Estimates for ideal, clean interfaces

At the ML-predicted r²SCAN+rVV10 level, rhombohedral KDyS2 (10-14) on top of orthorhombic disilicon dinitride oxide (100) shows a work of separation W_sep of 1.43 J/m2.